Predictions of a model fitted to DFT for materials that may not exist (not simulated directly)

amorphous GaSe (atomic ratio Ga:Se = 14:86) by an ML model of a learned potential → ρ_mass 4.25 g cm⁻³
amorphous Ta–Si–La–O–N (19 at.% Ta, 12.2 at.% Si, 2.7 at.% La, 46.3 at.% O and 19.8 at.% N) by an ML model of a learned potential → ρ_mass 5.92 g cm⁻³